Crystal  Space group  Case  Method  Remark  Result
NaF(100) on top of BaMg₂P₂(10-11)  -  -  ML-r2SCAN+rVV10 with HSE06 band edges  -  band offset VBM(NaF) − VBM(BaMg₂P₂) -5.60 eV
Rb₃MgU₂I₃Br₁₀  #194  -  ML-r2SCAN+rVV10  without LO-TO splitting  ω_max(Γ) 256 cm^-1
Ti₃Si  #223  -  ML-r2SCAN, quasi-harmonic to first order  -  average linear CTE at room temperature (r2SCAN) 8.5 10⁻⁶/K
barium hexafluorostannate  #148  Nd at the Sn position, optimal growth conditions for forming the defect  ML-r2SCAN with HSE06 band edges  further charges may be stable  formation energy ΔE_f with the Fermi level at the center of the bandgap 0.77 eV
Al₇CrV₇O₂₈(CO₄)  #2  -  ML-PBEsol  -  ΔH_f -2.52 eV/atom
BiScTe3  P21/m  (001) surface  ML-r2SCAN+D4  -  ionization potential 5.47 eV
Hf₂NiGe₂O₇  #113  Ni_Ge + Ge_Ni antisite pair, charge: 0  ML-r2SCAN+U  -  formation energy of a close antisite pair 1.82 eV
NbTe₄Au₉S₄  #115  -  ML-HSE06  -  predicted band gap 0.45 eV
Ba₂MgAg  #38  -  ML-r2SCAN  -  plasma energy 2.78 eV
RuPdPt2  P4/mmm  -  ML-r2SCAN  -  plasma energy 6.40 eV
Sr₃HPO₆  #167  (11-20) slab  ML-r2SCAN  -  surface energy 0.78 J m⁻²
NaZn₂O₂F  #36  -  ML-GW (G₀W₀@HSE06)  -  predicted band gap 4.81 eV
Ni₅Tl₂  #166  Ni_Tl + Tl_Ni antisite pair, charge: 0  ML-r2SCAN  -  formation energy of a close antisite pair 1.06 eV
Ag₇P₁₀I  #162  -  ML-r2SCAN  -  total (electronic + ionic) dielectric constant 13.8
Sr₂MgIn₂N₄  #11  neutral N-site vacancy, in the nitrogen-rich limit  ML-r2SCAN  -  defect formation energy 1.09 eV
amorphous Ba52Co48 oxynitride with 47% N  -  -  ML-r2SCAN with HSE06's shift  a learned potential made the glass; this method failed a lab check  predicted Tauc band gap 2.94 eV
MgCdNiPtS₄  #65  -  ML-r2SCAN+rVV10  -  ΔH_f -0.73 eV/atom
CdZn₂O₃  #43  -  ML-GW (G₀W₀@HSE06)  -  predicted band gap 2.30 eV
Ra₂HfZrN₄  #99  -  ML-HSE06  -  electronic contribution to the dielectric constant 6.34
Zn2AuGaSe4  I-42m  (001) surface, from the bulk band edges  ML-r2SCAN  -  ionization potential 5.22 eV
Cs₄Zr₅O₁₂  #164  -  ML-r2SCAN+rVV10  -  predicted band gap 3.90 eV
Zn₄OSe₃  #31  (100) slab  ML-r2SCAN+rVV10  -  surface energy 0.54 J m⁻²
Pm-3m RbMnF3(100) on R-3c TeO3(10-11)  -  -  ML-r2SCAN+rVV10 with HSE06 band edges  -  band offset VBM(RbMnF₃) − VBM(TeO₃) 1.49 eV
Zn₂O₃  #206  -  ML-r2SCAN  -  predicted band gap 1.11 eV